Approximate values from a learned model for materials that may not exist.

Pd8SnTe2 (C2/m); ML-DFT (r2SCAN); states at Fermi level 0.376 per eV per atom
Mg3Pt4Ni (I4/mmm); ML-DFT (r2SCAN); predicted band gap with spin-orbit coupling 0.00 eV
Sr6In2Ga (Fmmm); ML-DFT (r2SCAN); sunlight absorbed by an opaque piece 36.2 %
CaSr3Mn4O12 (P-3m1); ML-HSE06, on the structure from r2SCAN+U, of the electrons alone, at long wavelengths; birefringence 0.061